Zr3Ni4As4 (No. 121), at 300 K | ML-r²SCAN | phonon thermal diffusivity: 3.57 mm²/s
Ba2MgSbAs (No. 36), at 300 K | ML-r²SCAN+rVV10 | phonon thermal diffusivity: 1.70 mm²/s